Estimates from a network trained on simulations for materials that may not exist:

InGeSe3 [P-43n] / ML-r²SCAN+D4 / bulk modulus 28.3 GPa
Cu2HgAsTeS3 [Cm] / ML-r2SCAN meta-GGA / bulk modulus 59 GPa
tetragonal Mn$_{2}$V$_{2}$SO [P4mm] / ML-r²SCAN+rVV10 / bulk modulus 86 GPa
orthorhombic titanium vanadium germanide Ti$_{6}$VGe [Amm2] / ML-r2SCAN meta-GGA / bulk modulus 114 GPa
tetragonal Li-Ir-Sn compound LiIrSn [P4/nmm] / ML-DFT (PBEsol) / bulk modulus 79 GPa
Mn2MoLi [Fm-3m] / ML-r2SCAN meta-GGA / bulk modulus 92 GPa
monoclinic Li$_{3}$Nb$_{3}$Al$_{9}$Cr$_{3}$Cu$_{8}$ [Cc] / ML-r2SCAN meta-GGA / bulk modulus 118 GPa
Ti2Cr2FeHC2O13 [P-1] / ML-r²SCAN+U+rVV10 / bulk modulus 149 GPa
trigonal ZrBeBN [P-3m1] / ML-r2SCAN meta-GGA / bulk modulus 232 GPa
Zr3Re2N [P4132] / ML-r2SCAN meta-GGA / bulk modulus 212 GPa
hexagonal Er(ClO$_{4}$)$_{3}$ [P6$_{3}$/m] / ML-r2SCAN meta-GGA / bulk modulus 33.0 GPa
ZnAl10O16 [R3m] / ML-r2SCAN meta-GGA / bulk modulus 219 GPa